Estimates, from a fitted model

Columns: ML-estimated band gap E_g [electron volts]; ML-estimated melting temperature [K]; ML-estimated Debye temperature θ_D [K]; ML-estimated mean atomic volume [Å³]
Mg0.9506Ca0.0194Ga1.98O4: 5.37, 2089, 620, 10.15
K2P2BaS7: 3.39, 961, 200, 26.8
tetragonal Gd2Ti2Te2O5 (I4/mmm): 0.53, 1707, 270, 17.40
Al1.9O0.1Ru: 0.43, 1922, 530, 13.71
K2Hg3S4: 2.53, 969, 160, 26.3
CrNO3: 2.69, 909, 450, 10.99
VFe0.08Co1.92BiO6: 1.85, 1319, 350, 12.69
Na2Cd(HfSe3)2: 1.81, 1252, 170, 25.8
KTa3(SeO6)2: 3.98, 1360, 310, 14.94
tetragonal Li2CaSiS4 (I-42m): 4.32, 1405, 370, 19.29
Mo0.1S7.9O23: 4.05, 322, 260, 13.94
Cu0.32Ti0.3Bi1.7Se3: 0.50, 973, 170, 26.7
V2Bi4S11: 0.84, 1083, 200, 22.6
NiV1.98Ta0.02O5: 1.50, 1660, 460, 11.42
Nd0.1Er0.9PS4: 2.96, 1265, 260, 22.9
monoclinic Ba2As1.27Bi0.73S5 (P21): 1.71, 1196, 220, 27.4
Na0.15K0.85CuO2: 1.49, 1043, 290, 16.22
Zr0.93Ta1.07N3.03O0.12: 1.71, 2269, 530, 11.23
La5Sb3S7Br10: 2.39, 994, 180, 28.9
Sr5ZnTe6: 2.60, 1613, 190, 34.6
Li2CaH4Se2O10: 5.19, 751, 390, 10.80
tetragonal Cs4.8K0.2P5S12 (P-4): 2.93, 732, 140, 30.2
CsInSnS4: 2.77, 1066, 170, 30.8
WSe0.9S1.1: 1.84, 1613, 250, 18.83
In0.7Ga1.3Se4Hg: 1.81, 1140, 190, 26.2
Zn1.7Co0.3NBr: 2.82, 1194, 280, 17.98
Ca0.9Sr0.1B6: 1.30, 2539, 840, 10.29
KTmZnSe3: 2.56, 1417, 200, 26.8
In3SbTe3: 0.64, 940, 160, 34.7
cubic Cs0.8K0.2I (Fm-3m): 5.75, 860, 110, 49.6
HgICl: 3.11, 518, 100, 34.1
LuPS3.96O0.04: 3.10, 1248, 250, 22.6